We used a machine-learned model to estimate what the named method would give for every value below; these are not calculations or measurements. Some random noise has been added.

Checked the surrogate HSE06 pairing energy for neutral defects (positive = bound) for the nickel-bismuth pair (Ni_i–Bi_Mg) in rock salt MgO and got 1.7 eV.
In surrogate HSE06, the pairing energy (neutral pair from neutral constituents, positive means attraction) associated with Ge on Al's site next to interstitial O in wurtzite AlN (P63mc) is 2.98 eV.
When the Sb(N)–Alᵢ center in 2H-AlN is treated with surrogate HSE06, the binding energy (positive if they attract) (between neutral defects) is 0.3 eV.
With surrogate HSE06, the pairing energy (neutral pair from neutral constituents, energy cost of separating the pair) for the Mg–Zn complex (Mg_Cd–Zn_i) in cubic cadmium(II) telluride is about 0.78 eV.
The surrogate HSE06 number for the pairing energy for neutral pair from neutral constituents (positive means attraction) of the (W_Zn + H_i) complex in zinc-blende ZnS (F-43m) is about 2.82 eV.
According to surrogate HSE06, the binding energy (positive if they attract) (between neutral defects) for the Al$_{\mathrm{Ga}}$-Pd$_{\mathrm{Ga}}$ complex in zinc-blende gallium phosphide equals about -0.09 eV.
We report the surrogate HSE06 binding energy of the complex for neutral defects (> 0 is attractive) for C on the N site paired with Br on the N site in zinc-blende BN as 5.11 eV.
Entry for a pair made of Cu on the Be site and an interstitial Ag atom in bromellite (BeO): surrogate HSE06 Eb for neutral pair from neutral constituents (positive = bound) = about 7.02 eV.
If surrogate HSE06 is used for a vacant O site complexed with an Au atom occupying a Ce lattice site in ceria (CeO₂), the resulting binding energy Eb (positive means attraction) for neutral defects is 3.2 eV.
This section concerns the nearest-neighbour pair of Li occupying one Mo site and one Na atom adsorbed on the sheet in single-layer MoSe₂ (remark: all defects neutral), whose pairwise binding energy in surrogate HSE06 is 2.08 eV.
Method: surrogate HSE06; property: binding energy (positive if they attract) (between neutral defects); structure: a defect pair of lanthanum at the yttrium position and selenium at the oxygen position in C-type Y2O3; value: 0.6 eV.
Entry for Bi occupying one S site and a single Ti adatom side by side in single-layer WS₂: surrogate HSE06 neutral-state binding energy = 1.3 eV.
